Surrogate-model predictions (not first-principles results):

an ML model of the study of adsorption in HSE06+D4 (starting from r²SCAN's structures) run on ordered InGe₂.₅Si₁.₅(010) (Cmmm) finished: adsorption energy of oxygen from HSE06 with the D4 dispersion correction = 0.22 eV
ML-RPBE run on NbSn4 (Im-3m), (110) surface finished: OH adsorption energy (RPBE) = -0.77 eV
ML-RPBE run on Zr₃Pd₄B₃ (zirconium palladium boride) (P321), (033̄2) surface finished: ΔE_H (RPBE) = -0.71 eV
ML-RPBE run on Sr4Cr5O15 (C2/m), (001) surface finished: ΔE_N (RPBE) = 1.77 eV